Estimates for ideal, clean interfaces

surrogate r²SCAN+rVV10 predicts that orthorhombic Pd2B (101) deposited on rhombohedral CdCN2 (01-12) (remark: this method failed a lab check: work of separation) has a work of separation of 0.83 J m-2. surrogate r²SCAN+rVV10 predicts that I4/mcm Ni2B(110) on Pm-3m LuPd(111) has a work of separation of 3.75 J m-2. surrogate r²SCAN+rVV10 predicts that tetragonal Ta3B2 (110) deposited on cubic MgPd (110) has a work of separation of 3.73 J m-2. surrogate r²SCAN+rVV10 predicts that P-3m1 HfTe2(0001) on I41/amd TiO2(101) (remark: this method failed a lab check: work of separation) has a work of separation of 0.3 J m-2. surrogate r²SCAN+rVV10 gives hexagonal CaP (10-10) deposited on orthorhombic LaRhO3 (001) a work of separation of 2.52 J m-2. surrogate r²SCAN+rVV10 gives Im-3m Mo(110) on P-6m2 WN(10-12) a work of separation of 5.2 J m-2. surrogate r²SCAN+rVV10 predicts that Hf(0001) on NaCl(110) (rock salt structure) (remark: this method failed a lab check: a work of adhesion's change between two substrates) has a work of separation of 0.76 J m-2. surrogate r²SCAN+rVV10 predicts that rhombohedral KHoS2 (0001) deposited on cubic Lu2Sn2O7 (110) has a work of separation of 0.69 J m-2. surrogate r²SCAN+rVV10 gives P63/mmc C(0001) on I4/mmm Ba2ZrO4(001) (remark: this method failed a lab check: work of separation) a work of separation of 0.45 J m-2. surrogate r²SCAN+rVV10 predicts that cubic FeRh (111) deposited on cubic SrO (100) (remark: this method failed a lab check: work of separation) has a work of separation of 2.05 J m-2. surrogate r²SCAN+rVV10 gives hexagonal YSi2 (10-10) deposited on tetragonal La2O2Te (101) (remark: this method failed a lab check: work of separation) a work of separation of 0.6 J m-2. surrogate r²SCAN+rVV10 predicts that cubic Ir (111) deposited on cubic YPtSb (110) (remark: this method failed a lab check: work of separation) has a work of separation of 3.2 J m-2.